Surrogate-model predictions

ML-r2SCAN+rVV10 gives R-3m PdCoO2(0001) on Fm-3m LaMg3(110) a work of separation of 4.97 J/m². ML-r2SCAN+rVV10 gives P42/mnm IrO2(110) on C2/c SrGeO3(10-1) (remark: this method failed a lab check: work of separation) a work of separation of 1.31 J/m². ML-r2SCAN+rVV10 gives Cmcm FeAl6(111) on Cmcm CrB(010) a work of separation of 4.18 J/m². ML-r2SCAN+rVV10 predicts that ScGe₂(010)/NbTe₂(10-1) has a work of separation of 1.2 J/m². ML-r2SCAN+rVV10 gives Yb(100)/hexagonal ZnS(0001)A [4H polytype] (remark: this method failed a lab check: work of separation) a work of separation of 1.68 J/m². ML-r2SCAN+rVV10 gives Y₄C₅(110)/Hf(10-10) a work of separation of 2.94 J/m². ML-r2SCAN+rVV10 gives Nb₅Te₄(110)/SnS₂(0001) (remark: this method failed a lab check: work of separation) a work of separation of 0.37 J/m². ML-r2SCAN+rVV10 predicts that Mo(100)/ZrPtGe(101) has a work of separation of 4.18 J/m². ML-r2SCAN+rVV10 predicts that P4/mmm MnGa(001) on I4/mmm Ca4Sb2O(001) (remark: this method failed a lab check: work of separation) has a work of separation of 1.09 J/m². ML-r2SCAN+rVV10 predicts that Fe(100)/CdO(100) (remark: this method failed a lab check: work of separation) has a work of separation of 1.72 J/m². ML-r2SCAN+rVV10 predicts that PrMg(110)/LaScO₃(001) (remark: this method failed a lab check: work of separation) has a work of separation of 1.78 J/m². ML-r2SCAN+rVV10 predicts that I4/m Ta4N5(100) on P4/nmm LaOF(101) (remark: this method failed a lab check: work of separation) has a work of separation of 1.91 J/m². ML-r2SCAN+rVV10 gives ThN(100)/Sr₂Ru₃O₁₀(10-1) a work of separation of 5.33 J/m². ML-r2SCAN+rVV10 predicts that monoclinic MoO₂(10-1)/Li₂S(110) (remark: this method failed a lab check: work of separation) has a work of separation of 0.81 J/m². ML-r2SCAN+rVV10 gives Ir(111)/RuIn₃(101) (remark: this method failed a lab check: work of separation) a work of separation of 3.16 J/m². ML-r2SCAN+rVV10 gives Fm-3m TiC(100) on P-3m1 HfS2(0001) (remark: this method failed a lab check: work of separation) a work of separation of 0.57 J/m². ML-r2SCAN+rVV10 gives Pt₃Te₄(0001)/ThNi₂(10-11) a work of separation of 1.75 J/m². ML-r2SCAN+rVV10 gives SrPd₂(110)/Ag(111) a work of separation of 2.04 J/m². ML-r2SCAN+rVV10 predicts that WC(10-10)/MgBe₂N₂(0001) (remark: this method failed a lab check: work of separation) has a work of separation of 0.76 J/m². ML-r2SCAN+rVV10 predicts that Co(0001) on TaSi2(11−21) (C40 structure) (remark: this method has passed no lab check, and failed one on pairs that react) has a work of separation of 4.22 J/m². ML-r2SCAN+rVV10 predicts that VNi₃(112)/NbGe₂(0001) has a work of separation of 4.42 J/m². ML-r2SCAN+rVV10 gives Fm-3m SnTe(110) on Pnma YAlO3(001) a work of separation of 0.56 J/m². ML-r2SCAN+rVV10 predicts that As₂Se₃(010)/LaYO₃(100) has a work of separation of 0.54 J/m². ML-r2SCAN+rVV10 predicts that MgB₂(10-10)/Ag₃Sn(001) has a work of separation of 1.71 J/m².